{"compound": "Fddd RuGa2(010) on R-3m Bi2GeTe4(0001)", "method": "ML-r2SCAN+rVV10", "remark": "this method failed a lab check", "ideal work of separation [J/m^2]": 1.0}
{"compound": "F-43m CdTe(100) on I4/mmm Ca4Sb2O(001)", "method": "ML-r2SCAN+rVV10", "remark": "this method failed a lab check", "ideal work of separation [J/m^2]": 0.7}
{"compound": "NaCl(100)/HgCdTe2(001) [zincblende (100)]", "method": "ML-r2SCAN+rVV10", "remark": "this method failed a lab check", "ideal work of separation [J/m^2]": 0.2}
{"compound": "RbH(110)/MoO3(100)", "method": "ML-r2SCAN+rVV10", "remark": "this method failed a lab check", "ideal work of separation [J/m^2]": 0.6}
{"compound": "Cu2SnTe3(010)/Y2O3(110)", "method": "ML-r2SCAN+rVV10", "remark": "this method failed a lab check", "ideal work of separation [J/m^2]": 0.5}
{"compound": "WN(0001)/FeP2(010)", "method": "ML-r2SCAN+rVV10", "remark": "this method failed a lab check", "ideal work of separation [J/m^2]": 4.3}
{"compound": "P4/mmm MnIr(101) on P63mc ZnO(11-20), fit 2", "method": "ML-r2SCAN+rVV10", "remark": "this method failed a lab check", "ideal work of separation [J/m^2]": 2.0}
{"compound": "Cu(110)/Cu2CdGeSe4(001)", "method": "ML-r2SCAN+rVV10", "remark": "this method failed a lab check", "ideal work of separation [J/m^2]": 1.5}
{"compound": "NaCl(100)/Ca3SnO(110), lattice match 2", "method": "ML-r2SCAN+rVV10", "remark": "this method failed a lab check", "ideal work of separation [J/m^2]": 0.4}
{"compound": "MgGeP2(110)/BaSnO3(110), lattice match 2", "method": "ML-r2SCAN+rVV10", "remark": "this method failed a lab check", "ideal work of separation [J/m^2]": 1.6}
{"compound": "MnSe(100)/BaSnO3(100)", "method": "ML-r2SCAN+rVV10", "remark": "this method failed a lab check", "ideal work of separation [J/m^2]": 1.5}
{"compound": "Pm-3m PrCd(110) on P4/mmm NbIr(110), fit 3", "method": "ML-r2SCAN+rVV10", "remark": "this method failed a lab check", "ideal work of separation [J/m^2]": 3.2}
{"compound": "Fd-3m YPt2(100) on P63/mcm Hf5Si3(10-10)", "method": "ML-r2SCAN+rVV10", "remark": "this method failed a lab check", "ideal work of separation [J/m^2]": 4.0}
{"compound": "CaF2(111)/ZrCoBi(100)", "method": "ML-r2SCAN+rVV10", "remark": "this method failed a lab check", "ideal work of separation [J/m^2]": 0.6}
{"compound": "Ti5Te4(100)/BaF2(110)", "method": "ML-r2SCAN+rVV10", "remark": "this method failed a lab check", "ideal work of separation [J/m^2]": 0.3}
{"compound": "Pmn21 Cu2HgSiS4(110) on Im-3m W(110)", "method": "ML-r2SCAN+rVV10", "remark": "this method failed a lab check", "ideal work of separation [J/m^2]": 2.2}